Estimated by a model fitted to DFT

At the ML-predicted HSE06 level, the nearest-neighbour pair of Fe substituting for Hf and Al occupying one Hf site in monoclinic HfO2 (remark: shallow levels aren't counted) shows a +1/0 level relative to the VBM of 0.64 eV.
At the surrogate r2SCAN level, K_C with a neighbouring V_C in charge state +1 in SiC (4H) shows a long-range migration barrier of 4.61 eV.
According to ML-HSE06, interstitial As diffusion in Al2O3 [C2/m] (θ-phase, charge +1) has an energy barrier for diffusion (excluding formation) of 0.52 eV.
At the ML-predicted HSE06 level, the V_N defect paired with the Sn-on-Al substitution at nearest-neighbour distance in wurtzite AlN [P63mc] shows a binding energy (positive if they attract) (Sn_Al(+1) + v_N(0) → Sn_Al–v_N(+1)) of 1.78 eV.